Estimates for ideal, clean interfaces

When tetragonal dimolybdenum nitride (101) grown on tetragonal copper indium diselenide (110) is calculated with surrogate r2SCAN+rVV10 (remark: this method failed a lab check: work of separation), the separation work is 2.65 J m-2.

When cubic iron(110) grown on hexagonal Hf3Al3C5(0001) is calculated with surrogate r2SCAN+rVV10, the separation work is 3.39 J m-2.

When P-3m1 MgBr2(0001) on R3m Ga3PO7(11-20) is calculated with surrogate r2SCAN+rVV10, the separation work is 0.26 J m-2.

When Pm-3m YAg(111) on C2/m In2Ge2O7(010) is calculated with surrogate r2SCAN+rVV10 (remark: this method failed a lab check: work of separation), the separation work is 3.13 J m-2.

When rhombohedral nickel subsulfide (10-11) grown on cubic gallium arsenide (110) is calculated with surrogate r2SCAN+rVV10 (remark: this method failed a lab check: work of separation), the separation work is 0.65 J m-2.

When trigonal silicon ditelluride (01-11) grown on cubic cadmium telluride (110) is calculated with surrogate r2SCAN+rVV10 (remark: this method failed a lab check: work of separation), the separation work is 0.18 J m-2.

When orthorhombic LaRh(010) grown on trigonal dititanium oxide (01-11) is calculated with surrogate r2SCAN+rVV10, the separation work is 2.06 J m-2.

We ran surrogate r2SCAN+rVV10 on R-3c Al6Ge5(10-11) on R-3 CaPdF6(01-12) and found that its separation work is 4.21 J m-2.

When cubic SmRh(110) grown on hexagonal aluminum nitride (11-20) is calculated with surrogate r2SCAN+rVV10 (remark: this method failed a lab check: work of separation), the separation work is 2.02 J m-2.

We ran surrogate r2SCAN+rVV10 on cubic SrMg(100) grown on tetragonal dititanium nitride (110) and found that its separation work is 2.2 J m-2.

When P4/nmm InBi(001) on Aea2 Si2CN4(100) is calculated with surrogate r2SCAN+rVV10 (remark: this method failed a lab check: work of separation), the separation work is 0.52 J m-2.

We ran surrogate r2SCAN+rVV10 on cubic boron phosphide (111)A grown on trigonal zirconium diselenide (0001) and found that its separation work is 0.64 J m-2.

When Fm-3m Au(100) on Pm-3m Cu3Au(100) is calculated with surrogate r2SCAN+rVV10, the separation work is 3.25 J m-2.

We ran surrogate r2SCAN+rVV10 on cubic YbIn(110) grown on rhombohedral gallium oxide (01-12) (remark: this method failed a lab check: work of separation) and found that its separation work is 1.92 J m-2.

When hexagonal hafnium(0001) grown on tetragonal magnesium silicon arsenide (110) is calculated with surrogate r2SCAN+rVV10 (remark: this method failed a lab check: work of separation), the separation work is 2.64 J m-2.

We ran surrogate r2SCAN+rVV10 on I-42d AgAlS2(103) on Fm-3m CrN(100) and found that its separation work is 0.85 J m-2.

We ran surrogate r2SCAN+rVV10 on Ibam Ba2ZnBi2(110) on I222 Ag2BaSnS4(010) and found that its separation work is 0.6 J m-2.

We ran surrogate r2SCAN+rVV10 on tetragonal dititanium nitride (110) grown on orthorhombic niobium monoboride (111) and found that its separation work is 4.09 J m-2.

When hexagonal tantalum digermanide (0001) grown on trigonal Sb2Te(0001) is calculated with surrogate r2SCAN+rVV10, the separation work is 1.16 J m-2.

We ran surrogate r2SCAN+rVV10 on hexagonal YCu5(0001) grown on rhombohedral bismuth triiodide (0001) (remark: this method failed a lab check: work of separation) and found that its separation work is 0.88 J m-2.

When tetragonal ruthenium dioxide (110) grown on hexagonal PtSb(10-10) is calculated with surrogate r2SCAN+rVV10, the separation work is 1.09 J m-2.

When cubic cobalt aluminide (111) grown on tetragonal tantalum arsenide (103) is calculated with surrogate r2SCAN+rVV10, the separation work is 3.46 J m-2.

We ran surrogate r2SCAN+rVV10 on Fm-3m La(111) on P63/mmc InGaO3(0001) (remark: this method failed a lab check: work of separation) and found that its separation work is 3.83 J m-2.

When cubic PrHg(100) grown on hexagonal holmium(10-10) is calculated with surrogate r2SCAN+rVV10, the separation work is 2.47 J m-2.